Surrogate-model predictions

Compound, Method, Remark, Interfacial work of separation [J m⁻²]
cubic Fe₄N(111) on a hexagonal Pr(0001) substrate, ML-r2SCAN+rVV10, -, 2.83
Zn(0001) on LaAlO3(11−20) (rhombohedral perovskite structure), ML-r2SCAN+rVV10, this method failed a lab check: a work of adhesion's change between two substrates, 0.79
Fm-3m NiSi2(111) on P63/mmc CuS(0001), ML-r2SCAN+rVV10, -, 2.08
rhombohedral PtTe(0001) on a MAX-phase Ti₂AlN(101̄0) substrate, ML-r2SCAN+rVV10, -, 1.09